At the ML-HSEsol level, ordered Mg0.5Hg0.5GeP2 (Pc, No. 7) (remark: without LO-TO splitting) shows a highest zone-center phonon of 412 cm⁻¹.
According to ML-r²SCAN+rVV10, InIrS3 (I41/amd) (remark: without LO-TO splitting) has a highest zone-center phonon of 406 cm⁻¹.
According to ML-r²SCAN+U, F6LiVZn (P321, No. 150) (remark: without LO-TO splitting) has a highest zone-center phonon of 595 cm⁻¹.
According to ML-r²SCAN+U, HfOSi (P4/nmm, No. 129) (remark: without LO-TO splitting) has a highest zone-center phonon of 525 cm⁻¹.
According to ML-r²SCAN, MnRu4Al5 (P4/mmm) (remark: without LO-TO splitting) has a highest zone-center phonon of 382 cm⁻¹.
At the ML-r²SCAN+rVV10 level, AlSb3SnZn (P3m1, No. 156) (remark: without LO-TO splitting) shows a highest zone-center phonon of 313 cm⁻¹.
At the ML-PBEsol+U level, Al16As3EuO33 (Cmmm, No. 65) (remark: without LO-TO splitting) shows a highest zone-center phonon of 869 cm⁻¹.
According to ML-r²SCAN, PbSbF7 (P21/c) (remark: without LO-TO splitting) has a highest zone-center phonon of 647 cm⁻¹.
At the ML-r²SCAN+U level, Mn4O15Si4Sr (P4/mnc, No. 128) (remark: without LO-TO splitting) shows a highest zone-center phonon of 1110 cm⁻¹.
According to ML-r²SCANh, F20Hf6N4PdSn (P21/m, No. 11) (remark: without LO-TO splitting) has a highest zone-center phonon of 923 cm⁻¹.
At the ML-r²SCAN level, Ba6Ca7H26 (Immm, No. 71) (remark: without LO-TO splitting) shows a highest zone-center phonon of 1266 cm⁻¹.
According to ML-r²SCAN+rVV10, GeInLiTe4 (P21, No. 4) (remark: without LO-TO splitting) has a highest zone-center phonon of 307 cm⁻¹.
According to ML-HSE06, Ag3Nb2O12Ti2Y (R3, No. 146) (remark: without LO-TO splitting) has a highest zone-center phonon of 868 cm⁻¹.
According to ML-r²SCAN, BInS3 (P2/c, No. 13) (remark: without LO-TO splitting) has a highest zone-center phonon of 848 cm⁻¹.
At the ML-r²SCAN level, BrHKPS2 (P21, No. 4) (remark: without LO-TO splitting) shows a highest zone-center phonon of 2227 cm⁻¹.
According to ML-r²SCAN+U, GeNa2O4Ti (C2/c, No. 15) (remark: without LO-TO splitting) has a highest zone-center phonon of 730 cm⁻¹.
According to ML-HSEsol, S2SeZn2 (R3, No. 146) (remark: without LO-TO splitting) has a highest zone-center phonon of 386 cm⁻¹.
At the ML-r²SCAN+rVV10 level, Li2O (Cmc21) (remark: without LO-TO splitting) shows a highest zone-center phonon of 682 cm⁻¹.
At the ML-r²SCAN level, TiCr3 (Fm-3m) (remark: without LO-TO splitting) shows a highest zone-center phonon of 279 cm⁻¹.
At the ML-r²SCAN+rVV10 level, InAlPo2 (I4/mcm) (remark: without LO-TO splitting) shows a highest zone-center phonon of 315 cm⁻¹.
According to ML-r²SCANh, Pr2SnS5 (Pbam) (remark: without LO-TO splitting) has a highest zone-center phonon of 333 cm⁻¹.
At the ML-r²SCAN+rVV10 level, AgCsSSe2Zr (Cmcm, No. 63) (remark: without LO-TO splitting) shows a highest zone-center phonon of 292 cm⁻¹.
According to ML-r²SCAN+rVV10, Ac2CaS4 (Pnma, No. 62) (remark: without LO-TO splitting) has a highest zone-center phonon of 312 cm⁻¹.
According to ML-r²SCAN+rVV10, C2F6O6S2Sr (C2/c, No. 15) (remark: without LO-TO splitting) has a highest zone-center phonon of 1330 cm⁻¹.
According to ML-r²SCAN, Al8Cu3GaO15 (P1, No. 1) (remark: without LO-TO splitting) has a highest zone-center phonon of 841 cm⁻¹.
At the ML-r²SCAN level, Cu4O9SeSi (Fd-3m, No. 227) (remark: without LO-TO splitting) shows a highest zone-center phonon of 835 cm⁻¹.
At the ML-r²SCAN level, As2Ba5O2 (P4/mmm, No. 123) (remark: without LO-TO splitting) shows a highest zone-center phonon of 364 cm⁻¹.
According to ML-r²SCAN+rVV10, CaGeTe2 (Pm, No. 6) (remark: without LO-TO splitting) has a highest zone-center phonon of 197 cm⁻¹.
At the ML-r²SCAN+U level, CaCr2O4 (Fd-3m) (remark: without LO-TO splitting) shows a highest zone-center phonon of 658 cm⁻¹.
At the ML-r²SCAN level, C2MgNa4Se6 (C2, No. 5) (remark: without LO-TO splitting) shows a highest zone-center phonon of 911 cm⁻¹.
At the ML-r²SCAN level, ordered TiSiSn2.5Ge0.5 (Pmmn, No. 59) (remark: without LO-TO splitting) shows a highest zone-center phonon of 325 cm⁻¹.
According to ML-r²SCANh, Li5S4Y (P2/m, No. 10) (remark: without LO-TO splitting) has a highest zone-center phonon of 442 cm⁻¹.